Machine-learning estimates, not calculations

With estimated r2SCAN, we obtain for interstitial Ca carrying total charge +2 in Sc2O3 (bixbyite) a rate-limiting migration barrier of 1.84 eV. With surrogate r2SCAN, we obtain for vacancy-mediated S diffusion in NiSi in Pnma (orthorhombic, on Ni's site, paired with a vacancy of Ni) an energy barrier for diffusion (excluding formation) of 2.22 eV.